The following values are all machine-learning estimates of the named functional's results, rather than calculations or measurements. Some random noise has been added.

Within the estimated HSE06 approximation, the pairing energy (isolated neutral defects minus neutral pair, positive if bound) for the 1NN complex of bismuth occupying one S site with boron substituting for Mo in MoS2 monolayer takes the value 1.5 eV.
Our estimated r²SCAN estimate of the work of separation for La2O3 (0001) covered first with 3.2e14 atoms/cm² of chromium and then with CuZn (110) (remark: not checked against measurements) is about 1.2 J m-2.
Property: E<sub>bind</sub> (> 0 is attractive) for neutral pair from neutral constituents; system: a nearest-neighbor N<sub>O</sub>–Ca<sub>Ti</sub> pair in rutile titanium dioxide (P4<sub>2</sub>/mnm); estimated HSE06 value: 0.9 eV.
Modelling Mo on In's site next to interstitial Pd in bixbyite In2O3 (Ia-3) with estimated HSE06, one finds that the binding energy (positive if they attract) (between neutral defects) is 0.1 eV.
Property: solute segregation energy (energy with the dopant at its preferred interface site less that with it in the semiconductor); system: an extra manganese atom between lattice sites at the Si (111) face beneath a layer of Zr (remark: an idealized interface); estimated r²SCAN value: about -2.61 eV.
With the estimated r²SCAN functional, the separation energy per unit area (after relaxation, impurity kept on the side that minimizes the energy) for In (101) on MoN (0001) with chlorine at an areal density of 10.6 nm^-2 where the two meet (remark: not checked against measurements) works out to 0.54 J m-2.
If you need the binding energy (> 0 is attractive) for neutral pair from neutral constituents for a Ti_i-H_i pair in C-type Y2O3, estimated HSE06 gives 2.3 eV.
Q: What is the estimated r²SCAN work of separation (relaxed, with the impurity staying on whichever surface gives the lower energy) for the TiN (001)/RuSi (110) interface with 11.1 fluorine atoms per square nanometre (remark: not checked against measurements)? A: 0.5 J m-2.
